Neural-network predictions for real and hypothetical materials

Crystal  Space group  System  Theory  Remark  Result
monoclinic SmCrO4Cl  C2/m, monoclinic  -  ML-r2SCAN shifted to the HSE06 gap  -  refractive index in the long-wavelength limit 2.04
triclinic LiSr5GdMg5O12  P-1, triclinic  -  ML-r²SCAN  -  maximum on-site magnetic moment 6.9 μ_B
trigonal Mn3Te2S4  P3m1, trigonal  -  ML-r2SCAN+rVV10  -  modulus of elasticity 42.5 GPa
orthorhombic V3WTe2S6  Imm2, orthorhombic  -  ML-r2SCAN+rVV10  -  stiffness coefficient c66 46.0 GPa
triclinic LaYMoO6  P1, triclinic  -  ML-r²SCAN  -  highest piezoelectric d constant for shear deformation 11.9 pC/N
trigonal SrCPO5  P3_121, trigonal  -  ML-r²SCAN  -  vibrational free energy at 600 K -2 meV atom⁻¹
monoclinic Ac2GaN3  C2/c, monoclinic  Dy(Ac) defect  ML-r2SCAN with HSE06 band edges  further charges may be stable; 4f levels left out  (−/0) acceptor level below the conduction band 0.01 eV
BeSiN2(010) (Pna2_1) covered by BaPd(010) (Cmcm)  -  -  ML-r2SCAN+rVV10  -  interfacial dipole -2.23 eV
monoclinic C11H19NO5  P2_1, monoclinic  -  ML-r2SCAN+rVV10  -  E_CB2 − E_CB1 0.02 eV
monoclinic CaPbMgTeO6  P2_1, monoclinic  -  ML-r2SCAN + SOC  -  coefficient α of the SOC-induced valence-band spin splitting 0.1085 eV Å
trigonal Fe2NGa2  P-3m1, trigonal  -  ML-r²SCAN  -  stiffness coefficient c13 74 GPa
hexagonal Mg3Al3InSb6  P6_3/mmc, hexagonal  neutral Va(In) defect, at the In-rich extreme  ML-r2SCAN+rVV10  -  defect formation energy (no ionic relaxation) 1.17 eV